Machine-learning estimates, not calculations

## P6/mmm YGa2(10-11) on P-4m2 InGaP2(100) [zincblende (110)]
ML-estimated r²SCAN+rVV10 results
remark: this method failed a lab check: work of separation
work of separation: 1.55 J/m²

## P63/mmc Hf(10-10)/Fm-3m RbCl(100) interface
ML-estimated r²SCAN+rVV10 results
remark: this method failed a lab check: work of separation
work of separation: 0.54 J/m²

## I41/amd YSi2(101) on Pm-3m PrHg(110)
ML-estimated r²SCAN+rVV10 results
work of separation: 1.88 J/m²

## Pbcn Mo2C(111)/Fd-3m YNi2(100) interface
ML-estimated r²SCAN+rVV10 results
work of separation: 3.96 J/m²